Estimated by a model fitted to DFT

[surrogate r2SCAN+rVV10] Pm-3m TbHg(100) on R-3m RbSmO2(10-14) (remark: this method failed a lab check: work of separation): interface separation energy = 1.54 J/m2
[surrogate r2SCAN+rVV10] Rb2Se(110)/hexagonal Si3N4(10-10) stack: interface separation energy = 1.57 J/m2
[surrogate r2SCAN+rVV10] P63/mcm Y5Si3(0001) on Fm-3m Mg2Sn(111) (remark: this method failed a lab check: work of separation): interface separation energy = 2.14 J/m2
[surrogate r2SCAN+rVV10] TiAl3(101)/CuPN2(110) stack (remark: this method failed a lab check: work of separation): interface separation energy = 2.84 J/m2
[surrogate r2SCAN+rVV10] Pt(110)/SnO(001) stack (remark: this method failed a lab check: work of separation): interface separation energy = 2.41 J/m2
[surrogate r2SCAN+rVV10] I4/m Ti5Se4(100) on Pm-3m Ni3Ge(110): interface separation energy = 2.03 J/m2
[surrogate r2SCAN+rVV10] P63/mmc Sr(0001) on P63/mmc Os(0001): interface separation energy = 2.6 J/m2
[surrogate r2SCAN+rVV10] hexagonal MoS2(0001)/Bi2O2Se(101) stack: interface separation energy = 0.35 J/m2
[surrogate r2SCAN+rVV10] Ni3P(101)/CuAl2(110) stack: interface separation energy = 3.42 J/m2
[surrogate r2SCAN+rVV10] LiPd(0001)/LaNbO4(110) stack (remark: this method failed a lab check: work of separation): interface separation energy = 0.93 J/m2
[surrogate r2SCAN+rVV10] P4/mmm BaNb4O6(100) on P4/nmm ZrS(001): interface separation energy = 1.39 J/m2
[surrogate r2SCAN+rVV10] P63/mmc Zr(10-10) on P63/mmc Ti(10-10): interface separation energy = 3.82 J/m2